* SrCa2WO6 in R3, (01-12) facet: ML-r2SCAN IP 4.68 eV
* Li4P2O7 in P21/c, (10-2) surface: ML-r2SCAN IP 6.59 eV